Estimated by a model fitted to DFT

Crystal; Method; Work of separation [J/m²]
NbB2 (10-11)/VN (100); estimated r2SCAN+rVV10; 2.04